Output of a DFT surrogate for materials that may not exist (not first-principles results):

When La4Mg2Zn5 (P2/m) is calculated with ML-r2SCAN meta-GGA, the plasma energy ħω_p is 2.96 eV.
When Sn2PtZn4 (I4/mmm) is calculated with ML-r2SCAN meta-GGA, the plasma energy ħω_p is 5.55 eV.
We ran ML-r2SCAN meta-GGA on orthorhombic Nb₅Pt₄Zn (Pmmn, #59) and found that its plasma energy ħω_p is 4.78 eV.
We ran ML-r²SCAN+rVV10 on rhombohedral Ca₄AuTe₃ (R32, #155) and found that its plasma energy ħω_p is 1.59 eV.
We ran ML-r2SCAN meta-GGA on orthorhombic Lu₂Ni₂Ga (Immm, #71) and found that its plasma energy ħω_p is 4.23 eV.
We ran ML-r2SCAN meta-GGA on monoclinic Sc₃Cd₃Fe₉Pd₂Rh₁₂ (Cm, #8) and found that its plasma energy ħω_p is 3.26 eV.
We ran ML-r2SCAN meta-GGA on tetragonal CrPd₁₅Zn₄ (P4/mmm, #123) and found that its plasma energy ħω_p is 3.63 eV.
We ran ML-r2SCAN meta-GGA on CeGaB5Rh (P-3m1) and found that its plasma energy ħω_p is 2.31 eV.
We ran ML-r2SCAN meta-GGA on orthorhombic Ti₃MoC₄ (Cmmm, #65) and found that its plasma energy ħω_p is 4.80 eV.
When Ag3Au4Zn2 (C2/m) is calculated with ML-r2SCAN meta-GGA, the plasma energy ħω_p is 7.70 eV.
We ran ML-r2SCAN meta-GGA on orthorhombic YZnGa₂ (Cmcm, #63) and found that its plasma energy ħω_p is 4.40 eV.
When CaMg4Zn15 (P-3m1) is calculated with ML-r2SCAN meta-GGA, the plasma energy ħω_p is 5.37 eV.
We ran ML-r2SCAN meta-GGA on monoclinic CoNi₄Pd₄Rh₂ (C2, #5) and found that its plasma energy ħω_p is 4.70 eV.
When hexagonal Re₂Pt₄N (P6₃/mmc, #194) is calculated with ML-r2SCAN meta-GGA, the plasma energy ħω_p is 4.41 eV.
When tetragonal Hf₅ZnAl₄ (P4/mmm, #123) is calculated with ML-r2SCAN meta-GGA, the plasma energy ħω_p is 4.43 eV.
When Ca3Ho2Co5Ge10 (Immm) is calculated with ML-r2SCAN meta-GGA, the plasma energy ħω_p is 2.13 eV.
We ran ML-r2SCAN meta-GGA on triclinic Sr₁₃Ir₂ (P1̄, #2) and found that its plasma energy ħω_p is 1.84 eV.
When Rh4Pd5Ge4 (I4/m) is calculated with ML-r2SCAN meta-GGA, the plasma energy ħω_p is 3.30 eV.
When tetragonal YPd₆Sn (P4/mmm, #123) is calculated with ML-r2SCAN meta-GGA, the plasma energy ħω_p is 3.69 eV.
We ran ML-r2SCAN meta-GGA on Mg2Pt6AsB (R-3m) and found that its plasma energy ħω_p is 3.51 eV.
When cubic Sc₂CuAg (Fm3̄m, #225) is calculated with ML-r2SCAN meta-GGA, the plasma energy ħω_p is 5.04 eV.
We ran ML-r2SCAN meta-GGA on HfNbCo2 (Cmcm) and found that its plasma energy ħω_p is 2.91 eV.
When monoclinic Ca₃Sc₁₇Ga₉Ir₂ (C2/m, #12) is calculated with ML-r2SCAN meta-GGA, the plasma energy ħω_p is 1.29 eV.
We ran ML-r2SCAN meta-GGA on Te8Sb2S (C2/m) and found that its plasma energy ħω_p is 2.98 eV.